Machine-learning estimates, not calculations

When N-site C neighboring Ga-site Ca in gallium nitride is calculated with estimated HSE06 hybrid DFT, the binding energy Eb for (C_N–Ca_Ga)^2- from C_N^- + Ca_Ga^- (> 0 is attractive) is -1.16 eV. We ran ML-estimated HSE06 hybrid DFT on N-site Se neighboring interstitial Fe in aluminum nitride and found that its binding energy Eb for neutral defects (> 0 is attractive) is 0.47 eV.